Estimates for ideal, clean interfaces

Crystal & Functional & Work of interfacial separation [J/m2] \\
\hline
TaAs₂ (201̄) grown on Ti₅Se₄ (110) & surrogate r2SCAN+rVV10 & 1.67 \\